A fitted model's guesses for real and hypothetical materials (not calculations).

NiTe<sub>2</sub>Se<sub>2</sub> (space group C2/m, #12) by ML-r2SCAN+rVV10 => resistivity times mean free path 26.3 ×10⁻¹⁶ Ω m²
Sr<sub>2</sub>FePdO<sub>6</sub> (space group P2<sub>1</sub>/c, #14) by ML-r2SCAN+U => resistivity times mean free path 33.4 ×10⁻¹⁶ Ω m²
NbPdTe<sub>5</sub> (space group Cmcm, #63) by ML-r²SCAN => resistivity times mean free path 34.4 ×10⁻¹⁶ Ω m²
Sc<sub>4</sub>AlNi<sub>2</sub> (space group R-3m, #166) by ML-r²SCAN => resistivity times mean free path 19.7 ×10⁻¹⁶ Ω m²
NiCu2S6 (space group C2/m) by ML-r2SCAN+rVV10 => resistivity times mean free path 27.3 ×10⁻¹⁶ Ω m²
Au3Nd2PaP6 (space group C2/m) by ML-r2SCAN+rVV10 => resistivity times mean free path 55.1 ×10⁻¹⁶ Ω m²
Ti<sub>4</sub>MoC<sub>5</sub> (space group R-3m, #166) by ML-r²SCAN => resistivity times mean free path 20.4 ×10⁻¹⁶ Ω m²
Mg<sub>3</sub>MnSi<sub>16</sub> (space group P4/mbm, #127) by ML-r²SCAN => resistivity times mean free path 36.7 ×10⁻¹⁶ Ω m²
Ca<sub>5</sub>Ni<sub>9</sub>P<sub>7</sub> (space group P-6, #174) by ML-r²SCAN => resistivity times mean free path 29.0 ×10⁻¹⁶ Ω m²
Al3SbPd11 (space group Pm) by ML-r²SCAN => resistivity times mean free path 19.6 ×10⁻¹⁶ Ω m²
MgZn2Fe3O8 (space group R-3m) by ML-r2SCAN+U => resistivity times mean free path 48.3 ×10⁻¹⁶ Ω m²
CaAg2AlS4 (space group I-42m) by ML-r²SCAN => resistivity times mean free path 39.9 ×10⁻¹⁶ Ω m²
Cu<sub>7</sub>NiPtO<sub>11</sub> (space group R-3m, #166) by ML-r2SCAN+U => resistivity times mean free path 64.5 ×10⁻¹⁶ Ω m²
Pu<sub>6</sub>Mg<sub>2</sub>Al (space group Immm, #71) by ML-r²SCAN => resistivity times mean free path 39.0 ×10⁻¹⁶ Ω m²
Sc<sub>3</sub>Ir<sub>2</sub>Ge<sub>9</sub> (space group Immm, #71) by ML-r²SCAN => resistivity times mean free path 26.4 ×10⁻¹⁶ Ω m²
Sc<sub>2</sub>CaAu<sub>2</sub>Al<sub>7</sub> (space group R-3m, #166) by ML-r²SCAN => resistivity times mean free path 17.1 ×10⁻¹⁶ Ω m²
PaSiSb (space group P4/nmm, #129) by ML-r2SCAN+rVV10 => resistivity times mean free path 22.3 ×10⁻¹⁶ Ω m²
Y<sub>6</sub>VTe<sub>5</sub>Pt (space group Immm, #71) by ML-r²SCAN => resistivity times mean free path 49.6 ×10⁻¹⁶ Ω m²
Ta<sub>3</sub>Nb<sub>2</sub>V (space group P4/mmm, #123) by ML-r²SCAN => resistivity times mean free path 7.8 ×10⁻¹⁶ Ω m²
Al<sub>7</sub>Fe<sub>3</sub>Ir<sub>5</sub>Rh<sub>13</sub> (space group P-43m, #215) by ML-r²SCAN => resistivity times mean free path 18.7 ×10⁻¹⁶ Ω m²
Ti<sub>12</sub>Al<sub>2</sub>Bi<sub>3</sub>Rh<sub>13</sub>Pb (space group Fm-3, #202) by ML-r²SCAN => resistivity times mean free path 47.3 ×10⁻¹⁶ Ω m²
YTiSn<sub>4</sub>Se<sub>8</sub> (space group Pm-3n, #223) by ML-r2SCAN+rVV10 => resistivity times mean free path 72 ×10⁻¹⁶ Ω m²
HfAgZr (space group P-6m2, #187) by ML-r²SCAN => resistivity times mean free path 15.9 ×10⁻¹⁶ Ω m²
FeRhIr (space group P3m1, #156) by ML-r²SCAN => resistivity times mean free path 7.5 ×10⁻¹⁶ Ω m²